This document contains no calculations or measurements, only machine-learned estimates of what each named method would give. Some random noise has been added.

Applied to the C–vacancy complex (C<sub>Sr</sub>–V<sub>Ti</sub>) in tetragonal SrTiO<sub>3</sub>, ML-estimated HSE06 gives the complex binding energy (neutral defects, positive means attraction) as 7.20 eV.
For the Na(110)-on-Ru-terminated caesium chloride-structured RuSi(111) interface carrying 1.33 ML of N (remark: this method has passed no lab check, and failed one on pairs that react), ML-estimated r²SCAN+rVV10 gives the interfacial work of separation (both surfaces relaxed, impurity retained by the one that binds it more strongly) as about 1.51 J m⁻².
The ML-estimated r2SCAN prediction for the segregation energy per atom (most stable interface position minus a position inside the semiconductor) of substitutional Be at the interface of Cr on Si(001) (remark: an idealized interface) is -2.3 eV.
What does ML-estimated r2SCAN give for the interface segregation energy (lowest-energy interface site minus semiconductor bulk site) of one Mn atom in an interstitial position located at the Si(001)/a-TiO2 boundary (remark: an idealized interface; a learned potential made the glass)? -0.3 eV.
Checked the ML-estimated HSE06 interstitial trapping energy (energy before capture minus energy after, neutral charge states throughout) for an interstitial Li atom bound to a vacancy whose nearest neighbours include two Ga in diamond cubic Si (Fd-3m) and got 1.2 eV.
